Estimates for ideal, clean interfaces

trigonal Co₂AlSi₂ (011̄1) on top of cubic sodium chloride (100); estimated r²SCAN+rVV10 (remark: this method failed a lab check: work of separation); work of separation 0.32 J/m²
orthorhombic SrSn (111) on top of CsCl-type NdCd (110); estimated r²SCAN+rVV10; work of separation 1.52 J/m²
Im-3m Na(110) on Fm-3m LaBi(100); estimated r²SCAN+rVV10; work of separation 0.67 J/m²
F-43m VFeSb(110) on Pm-3m KZnF3(110); estimated r²SCAN+rVV10; work of separation 1.33 J/m²